ML estimates for materials that may not exist:

[ML-r2SCAN+rVV10] B1 Ba3 P1 S7 [No. 62]: estimated band-gap energy = 2.48 eV